These calculated values have been blurred a little, so none is exact

approximate HSE06 gives the N-on-C substitution with the Al_C substitutional defect as its nearest neighbour in C (Fd-3m) a transition level for -1/-2 relative to the VBM of 5.01 eV. approximate HSE06 gives Sr occupying one Hf site with one Lu atom in place of a host Hf atom as its nearest neighbour in monoclinic HfO2 (P21/c) (remark: the host may rearrange around Lu_Hf–Sr_Hf(+2); the host may rearrange around Lu_Hf–Sr_Hf(0)) a E(+2/0) − E_VBM of 0.08 eV. approximate HSE06 predicts that a vacancy of W next to a vacancy of W in bulk 2H-WS2 (remark: v_W–v_W(-2) may not be converged; v_W–v_W(-3) may not be converged) has an energy of the -2/-3 transition above the valence band top of 1.47 eV. approximate HSE06 predicts that Li occupying one Al site adjacent to the Ca-on-Al substitution in wurtzite AlN (P63mc) (remark: the host may rearrange around Ca_Al–Li_Al(+1)) has a position of the +1/0 level above the VBM of 1.11 eV. approximate HSE06 predicts that the In_Si-Se_Si complex in diamond cubic Si (Fd-3m) (remark: at or just beyond a band edge in HSE06) has a position of the 0/-1 level above the VBM of 1.04 eV. approximate HSE06 gives Al on Si's site next to Be on Si's site in 4H-SiC (remark: Al_Si–Be_Si(+1) may not be converged; at or just beyond a band edge in HSE06) a transition level above valence band (+1/0) of 0.02 eV. approximate HSE06 predicts that Mg on B's site next to a vacancy of N in zinc-blende BN has a position of the +2/+1 level above the VBM of 0.91 eV. approximate HSE06 gives C on the O sublattice paired with Cl on the O sublattice at nearest-neighbour distance in α-Al2O3 (remark: C_O–Cl_O(+7) has rearranged away from the named sites; C_O–Cl_O(+7) may not be converged; C_O–Cl_O(+5) may not be converged; the host may rearrange around C_O–Cl_O(+5); the host may rearrange around C_O–Cl_O(+7)) a +7/+5 level relative to the VBM of 0.44 eV. approximate HSE06 predicts that a V_In vacancy in bixbyite In2O3 (Ia-3) (remark: the host may rearrange around v_In(+1)) has a (+1/0) level measured from the valence band maximum of 0.81 eV. approximate HSE06 predicts that the Sn_In-Zn_Ga pair in InGaZnO4 (P2/m) (an ordered alloy) has a +1/0 thermodynamic level (from VBM) of 0.17 eV. approximate HSE06 gives the Ge_Si-V_Si pair in low quartz (SiO2) (remark: Ge_Si–v_Si(-1) may not be converged; Ge_Si–v_Si(-2) can rearrange into a lower defect; Ge_Si–v_Si(-2) may not be converged; Ge_Si–v_Si can rearrange into a lower defect) a -1/-2 level, VBM-referenced of 4.65 eV. approximate HSE06 gives the V_Zn defect immediately neighbouring an empty Te lattice site in sphalerite ZnTe a transition level above valence band (0/-2) of 1.37 eV. approximate HSE06 gives the Ga_Mg-N_O pair in rock-salt MgO a transition level above valence band (+1/0) of 1.87 eV. approximate HSE06 predicts that the O vacancy next to a vacant O site in bixbyite Y2O3 has an energy of the +3/+2 transition above the valence band top of 3.21 eV. approximate HSE06 gives a nearest-neighbor pair of N substituting for O and a Ge_Ga substitution in β-Ga2O3 (remark: Ge_Ga–N_O(+5) is lower with its parts further apart; Ge_Ga–N_O(+5) may not be converged; the host may rearrange around Ge_Ga–N_O(+3)) a transition level above valence band (+5/+3) of 0.61 eV. approximate HSE06 predicts that the 1NN complex of the N-on-O substitution with one P atom in place of a host Si atom in zircon-type ZrSiO4 (remark: N_O–P_Si(+5) may not be converged; the host may rearrange around N_O–P_Si(+3); the host may rearrange around N_O–P_Si(+5)) has a location of ε(+5/+3) above the valence band edge of 0.6 eV. approximate HSE06 predicts that the O monovacancy paired with one F atom in place of a host O atom at nearest-neighbour distance in monoclinic ZrO2 has a +1/0 ionization level above the VBM of 4.87 eV. approximate HSE06 predicts that a complex of substitutional Si on the Ga sublattice and Si at a Ga site in zinc-blende GaP (F-43m) has a location of ε(+2/+1) above the valence band edge of 1.53 eV. approximate HSE06 gives the nearest-neighbour configuration of a single O atom replacing N and a vacancy left by a missing Ga atom in wurtzite GaN (P63mc) a transition level above valence band (-1/-2) of 2.26 eV. approximate HSE06 predicts that Mg on Si's site next to P on Si's site in β-Si3N4 has a E(+1/0) − E_VBM of -0.15 eV.